Estimated by a model fitted to DFT

Antimony replacing carbon neighboring aluminum replacing silicon in 3C-carborundum (#216) was studied in ML-DFT-HSE06 (remark: shallow levels aren't counted), where its (0/+1) thermodynamic transition level above the valence band edge equals 0.26 eV.
A beryllium interstitial neighboring silver replacing silicon in zinc-blende SiGe (#216) (an ordered alloy) was studied in surrogate DFT-HSE06 (remark: shallow levels aren't counted), where its acceptor ionization energy (-1/0) equals 0.69 eV.
Within estimated DFT-HSE06, an oxygen vacancy neighboring lithium replacing aluminum in α-aluminum(III) oxide is found to have an E_bind for Fermi level at the valence band maximum (positive if bound) of 0.24 eV.
A beryllium interstitial neighboring titanium replacing silicon in Si2N2O (disilicon dinitride oxide) (#36) was studied in estimated DFT-HSE06, where its E_bind for neutral defects (positive if bound) equals 1.88 eV.
An iron interstitial neighboring a substitutional aluminum impurity in Ge (germanium) was studied in surrogate DFT-HSE06 (remark: shallow levels aren't counted), where its (0/+1) thermodynamic transition level above the valence band edge equals 0.04 eV.
An aluminum interstitial neighboring gallium replacing aluminum in rhombohedral lanthanum aluminium oxide (#167) was studied in ML-DFT-HSE06 (remark: shallow levels aren't counted), where its (+1/+3) thermodynamic transition level above the valence band edge equals 4.41 eV.
Within ML-estimated DFT-HSE06, C on O's site next to N on O's site in beta-Ga2O3 (C2/m) is found to have an E_bind for neutral defects (positive if bound) of 1.56 eV.
Within surrogate DFT-HSE06, chlorine replacing phosphorus neighboring carbon replacing phosphorus in GaP (gallium monophosphide) is found to have an E_bind for (C_P-Cl_P)• formed from C_P′ + Cl_P•• (positive if bound) of 0.74 eV.
Within surrogate DFT-HSE06, arsenic interstitial migration in rutile germanium(IV) oxide (#136) (q=+5) is found to have a migration barrier of 1.31 eV.
Iodine replacing sulfur neighboring chlorine replacing sulfur in zinc-blende ZnS (#216) was studied in ML-predicted DFT-HSE06 (remark: shallow levels aren't counted), where its (0/+2) thermodynamic transition level above the valence band edge equals 2.84 eV.
Within ML-DFT-HSE06, sodium replacing hafnium neighboring arsenic replacing oxygen in HfO2 (hafnium(IV) oxide) (#29) (remark: shallow levels aren't counted) is found to have a (-2/0) thermodynamic transition level above the valence band edge of 2.91 eV.
Within ML-estimated DFT-r2SCAN, tantalum interstitial migration in zircon-type hafnium(IV) silicate (#141) (q=+3) is found to have a migration barrier of 0.67 eV.
Within surrogate DFT-HSE06, tin replacing titanium neighboring hafnium replacing strontium in tetragonal strontium titanium trioxide (remark: shallow levels aren't counted) is found to have a (+1/+2) thermodynamic transition level above the valence band edge of 3.26 eV.
Within ML-estimated DFT-HSE06, phosphorus replacing oxygen neighboring copper replacing hafnium in HfZrO4 (hafnium zirconate) (#7) (an ordered alloy) is found to have an E_bind for (Cu_Hf-P_O)′′′′ formed from Cu_Hf′′′ + P_O′ (positive if bound) of 0.22 eV.
Within estimated DFT-HSE06, N on O's site next to a vacancy of Zr in monoclinic ZrO2 (P21/c) (remark: shallow levels aren't counted) is found to have a (0/+1) thermodynamic transition level above the valence band edge of 2.49 eV.
Within surrogate DFT-HSE06, germanium replacing tungsten neighboring cadmium replacing tungsten in 2H-tungsten(IV) sulfide (#194) is found to have an E_bind for neutral defects (positive if bound) of 0.38 eV.
Gallium replacing phosphorus neighboring gallium replacing phosphorus in InP (indium monophosphide) was studied in surrogate DFT-HSE06, where its E_bind for Fermi level at the valence band maximum (positive if bound) equals 0.65 eV.
Zirconium replacing indium neighboring tantalum replacing indium in bixbyite diindium trioxide (#206) was studied in ML-DFT-HSE06, where its E_bind for Fermi level at the host's own trapped hole's level (positive if bound) equals -0.57 eV.
A copper interstitial neighboring chlorine replacing antimony in GaSb (gallium(III) antimonide) was studied in ML-estimated DFT-HSE06, where its E_bind for (Cl_Sb-Cu_i)••• formed from Cl_Sb•• + Cu_i• (positive if bound) equals -0.29 eV.
A vanadium interstitial neighboring tungsten replacing aluminum in AlAs (aluminium arsenide) was studied in ML-DFT-HSE06, where its E_bind for (W_Al-vanadium_i)•• formed from W_Al• + vanadium_i• (positive if bound) equals 0.27 eV.
A manganese interstitial neighboring a hydrogen interstitial in Si (elemental silicon) was studied in estimated DFT-HSE06 (remark: shallow levels aren't counted), where its donor ionization energy (0/+1) equals 0.47 eV.
Be on Ga's site next to Li on In's site in InGaZnO4 (P2/m) (an ordered alloy) was studied in ML-predicted DFT-HSE06 (remark: shallow levels aren't counted), where its (-3/-2) thermodynamic transition level above the valence band edge equals 1.73 eV.
Rhenium interstitial migration in CdTe (cadmium(II) telluride) (q=+1) was studied in estimated DFT-HSE06, where its migration barrier equals 1.08 eV.
Within estimated DFT-HSE06, a vacancy of O next to interstitial Na in alpha-quartz SiO2 (P3221) (remark: shallow levels aren't counted) is found to have a (+1/+3) thermodynamic transition level above the valence band edge of 1.65 eV.
Rhenium replacing molybdenum neighboring rhenium replacing molybdenum in 2H-moly disulfide (#194) was studied in surrogate DFT-HSE06 (remark: shallow levels aren't counted), where its (0/+1) thermodynamic transition level above the valence band edge equals 0.77 eV.
Within surrogate DFT-HSE06, a beryllium interstitial neighboring carbon replacing oxygen in rutile (titanium(IV) oxide) is found to have an E_bind for (C_O-Be_i)× formed from C_O′′ + Be_i•• (positive if bound) of 0.77 eV.
Platinum interstitial migration in hexagonal lanthanum sesquioxide (#164) (q=+1) was studied in ML-DFT-r2SCAN, where its migration barrier equals 1.06 eV.
Within estimated DFT-HSE06, a substitutional tin impurity neighboring a substitutional indium impurity in diamond (carbon) is found to have an E_bind for Fermi level at the valence band maximum (positive if bound) of 2.64 eV.
Within ML-DFT-HSE06, P on Ga's site next to Sc on Ga's site in wurtzite GaN (P63mc) is found to have an E_bind for Fermi level in the middle of the gap (positive if bound) of 0.19 eV.
Niobium replacing boron neighboring aluminum replacing boron in BN (boron nitride) (#216) was studied in ML-DFT-HSE06, where its E_bind for (Al_B-Nb_B)•• formed from Al_B× + Nb_B•• (positive if bound) equals 0.04 eV.
A vanadium interstitial neighboring manganese replacing silicon in beta-trisilicon tetranitride was studied in estimated DFT-HSE06, where its E_bind for (Mn_Si-vanadium_i)′′′ formed from Mn_Si′′ + vanadium_i′ (positive if bound) equals 0.49 eV.
Within estimated DFT-HSE06, a fluorine interstitial neighboring copper replacing zinc in ZnO (zinc monoxide) is found to have an E_bind for (Cu_Zn-F_i)• formed from Cu_Zn× + F_i• (positive if bound) of 0.39 eV.